Estimates, from a fitted model

Columns: ML-estimated band gap [electron-volts]; ML-estimated linear thermal expansion coefficient [10⁻⁶/K]; ML-estimated characteristic Debye temperature [K]; ML-estimated static relative permittivity
CsDyHgSe3: 2.46, 18.2, 151, 13.7
W0.3Mo0.7O3: 2.71, 13.6, 359, 28.2
SrNd2Ba5Se8S: 2.41, 14.3, 213, 14.6
Al0.25In0.75Sb: 0.63, 5.7, 222, 15.3
Y1.9In0.1O3: 5.66, 8.5, 487, 12.3
Li2SiPbS4: 2.65, 15.4, 270, 29.2
RuSb1.99Al0.01: 0.32, 9.5, 355, 33.8
Ga0.97In0.03P: 2.25, 5.1, 435, 11.2